{"formula": "LaY2Ti4N8", "sg": "I4/mmm", "xc": "ML-r2SCAN meta-GGA", "density of states at the Fermi level [per eV per atom]": 0.151}
{"formula": "Sc4AsTeSe2", "sg": "P2/m", "xc": "ML-r2SCAN meta-GGA", "ratio of bulk modulus to shear modulus": 1.65}
{"formula": "Cu2Ru2O5", "sg": "Pna21", "xc": "ML-r2SCAN meta-GGA", "paramagnetic Curie–Weiss temperature [K]": -143}
{"formula": "LaIr2OsSb", "sg": "P4/nmm", "xc": "ML-r2SCAN meta-GGA", "Debye characteristic temperature [K]": 270}